formula & space group & case & functional & remark & result \\
\hline
CsLaCd2Te2S2 & #166 & - & ML-r2SCAN and r2SCAN+rVV10 & - & static εr 11 \\
Hf10MnS2N9 & #35 & - & ML-HSE & - & estimated band-gap energy 0.0 eV \\
HfSe2 & P-3m1 & Cl on Se's site & ML-HSE & further charges may be stable & (+/0) CTL above the VBM 1.1 eV \\
YHf3N5 & #146 & (11-23)-oriented surface & ML-r²SCAN & - & valence band maximum below the vacuum level 4.0 eV \\
GaSbS glass (atomic ratio Ga:Sb:S = 32:13:55) & - & - & ML-r²SCAN & a learned potential made the glass & ε(0) 14 \\
CaZn2(BO3)2 & #147 & - & ML-r2SCAN+rVV10 & - & conduction-band effective mass 0.5 m_0 \\
film of W(110) on CaMoO4(001) & - & - & ML-r2SCAN+rVV10 with HSE06 band edges & - & n-type barrier height 0.7 eV \\
Mn2Co4SiGe2 & #38 & - & ML-r²SCAN & - & unscreened plasma frequency 3.6 eV \\
trifluorophosphine (PF3) & #190 & - & ML-r2SCAN+D4 & - & incompressibility 9 GPa \\
amorphous Ta81Zr19 oxide & - & - & ML-r2SCAN+rVV10 & a learned potential made the glass & energy of formation -3.1 eV atom⁻¹ \\
junction between In0.5Ga0.5As0.3125P0.6875 and Al0.25Ga0.75As0.0625Sb0.9375 on a (001) GaAs substrate & - & - & ML-HSE06+SOC & this method failed a lab check & VBO (first layer − the second layer) -1.2 eV \\
Cs2YAcSe4 & #10 & - & ML-r2SCAN+rVV10 & - & conduction-band effective mass 0.5 m_0 \\
Al–Zn–Si–O glass (24.2 at.% Al, 12.9 at.% Zn, 4.6 at.% Si and 58.3 at.% O) & - & - & ML-r2SCAN+rVV10 & a learned potential made the glass & Young's modulus 119 GPa \\
LiGd2VO6 & P-1 & - & ML-r²SCAN & - & electronic dielectric constant 4.0 \\
AgScSe2(10-12) [P-3m1] covered by RuP2(101) [Pnnm] & - & - & ML-r2SCAN+rVV10 & this method failed a lab check & separation work 1.4 J m-2 \\
Al–Si–O glass (23.5 at.% Al, 13.8 at.% Si and 62.8 at.% O) & - & - & ML-HSE & a learned potential made the glass & estimated band gap including tail states 5.6 eV \\
Co(10-10)–arsenene monolayer interface & - & - & ML-r2SCAN+rVV10 with HSE06 band edges & this method failed a lab check & n-type barrier height 0.8 eV \\
amorphous SiO2/HfO2 with a mixed-oxide dipole layer (75% Ge, 25% Ti) & - & - & ML-r²SCAN & a learned potential made the glass; this method failed a lab check; the HfO2 is largely crystalline & Vt shift -0.07 V \\
HfTi2Cu3SiMo & #2 & - & ML-r²SCAN & - & shear modulus of elasticity 75 GPa \\
C7H14N2O4 & P-1 & N on C's site & ML-r2SCAN with HSE06 band edges & further charges may be stable & (+/0) CTL above the VBM 1.3 eV \\
Ba7SrSi8O22 & #15 & - & ML-r²SCAN & - & E_form -3.2 eV atom⁻¹ \\
amorphous Al0.8B0.2O0.6N0.6 on GaN & - & - & ML-r2SCAN with hybrid band edges & a learned potential made the glass; this method failed a lab check & CBO (insulator − the semiconductor) 2.2 eV \\
CuAlS2(101) [I-42d] with a NaTmS2(10-14) [R-3m] overlayer, coincidence cell 3 & - & - & ML-r2SCAN+rVV10 with HSE06 band edges & 4f levels left out & VBO (film − the substrate) -0.8 eV \\
SrCoSe2 & #11 & - & ML-r2SCAN+U and HSE06 & - & static εr 14 \\
MnGa3Fe4Si2Ge2 & #160 & - & ML-r²SCAN & - & estimated band-gap energy 0.0 eV \\
In0.1875Ga0.8125Sb/In0.25Ga0.75As0.375Sb0.625 on InP(001) & - & - & ML-HSE06+SOC & this method failed a lab check & VBO (first layer − the second layer) 0.3 eV \\
Cu2WO4 & #141 & - & ML-r2SCAN+U and HSE06 & - & static εr 8 \\
NiAs2/Si(111) stack & - & - & ML-r²SCAN & - & γ_int 0.7 J m-2 \\
Hf3Pt2CoInSn2 & #156 & Va_Co (q = 0), Co-rich & ML-r²SCAN & - & E_f 2.0 eV \\
R-3m Ba3P2O8(0001) on Ia-3 Dy2O3(110) & - & - & ML-r2SCAN+rVV10 with HSE06 band edges & 4f levels left out & VBO (film − the substrate) -0.8 eV \\
Zr6WSe10S4 & #6 & - & ML-r2SCAN+rVV10 & - & shear modulus of elasticity 22 GPa \\
K(110) on LiTaO3(10−10) (lithium niobate structure) & - & - & ML-r2SCAN+rVV10 with HSE06 band edges & - & n-type barrier height 0.3 eV \\